Properties predicted by machine learning:

With ML-r2SCAN+rVV10, we obtain for the Pd(100)–1L PbI₂ interface an unrelaxed separation energy per unit area of 1.61 J m⁻².

Calculations on AlAs(110) with a NiSi overlayer with ML-r²SCAN yield a specific interface energy γi of 1.42 J m⁻².

With ML-r²SCAN, we obtain for Cr32 N3 (100) (P2/m, No. 10) an electron work function of 4.42 eV.

Calculations on Co2 Ni5 Pd4 (C2/m, No. 12) with ML-r²SCAN yield an intrinsic resistivity at 300 K of 4.19 μΩ-cm.